# A fitted model's guesses for real and hypothetical materials

compound, symmetry, case, method, remark, result
Na₂Ga(C₃H₂O₃N₃)₄·6H₂O, P1̄, -, ML-r²SCAN+rVV10, -, B0 27 GPa
orthorhombic Sr₃P₄(110) grown on orthorhombic Ca₂SnO₄(010), -, -, ML-r²SCAN+rVV10, this method failed a lab check, work of separation per unit area 1.4 J/m^2
EuAl₄BiBr₂O₃, R3̄m, -, ML-r²SCAN+rVV10, -, B0 34 GPa
Ag₂GeS₃, Cmc2₁, "neutral silver vacancy (V_Ag), Ag-rich", ML-r²SCAN, -, formation enthalpy 0.8 eV
CuAg₃Pd₄I, Pc, -, ML-r²SCAN, -, estimated bandgap 0.0 eV
CaMnAg4I8, P-42m, -, ML-r²SCAN+rVV10, -, shear modulus 5 GPa
SrWO₄, I4₁/a, -, ML-r²SCAN, without LO-TO splitting, maximum zone-center phonon frequency (no LO-TO splitting) 932 cm^-1
SrZn2As2, P-3m1, As vacancy, ML-DD-RSH-CAM, further charges may be stable, (+/0) CTL above the VBM 0.9 eV